{"formula": "Sr4MnSi8", "sg": "Pmm2", "xc": "ML-r2SCAN meta-GGA", "density of states at the Fermi level [per eV per atom]": 0.301}
{"formula": "YPt4In", "sg": "F-43m", "xc": "ML-r2SCAN meta-GGA", "density of states at the Fermi level [per eV per atom]": 0.590}
{"formula": "La2YSe3", "sg": "P-3m1", "xc": "ML-r2SCAN meta-GGA", "density of states at the Fermi level [per eV per atom]": 0.574}
{"formula": "Sc31Si25GeBi7", "sg": "P-1", "xc": "ML-r2SCAN meta-GGA", "density of states at the Fermi level [per eV per atom]": 0.306}
{"formula": "PtAu4Pd7", "sg": "P-1", "xc": "ML-r2SCAN meta-GGA", "density of states at the Fermi level [per eV per atom]": 0.99}
{"formula": "La8PtAs2", "sg": "Immm", "xc": "ML-r2SCAN meta-GGA", "density of states at the Fermi level [per eV per atom]": 0.96}
{"formula": "Ti3MoIr", "sg": "Cmcm", "xc": "ML-r2SCAN meta-GGA", "density of states at the Fermi level [per eV per atom]": 0.645}
{"formula": "Ir2HfSi", "sg": "Cmcm", "xc": "ML-r2SCAN meta-GGA", "density of states at the Fermi level [per eV per atom]": 0.547}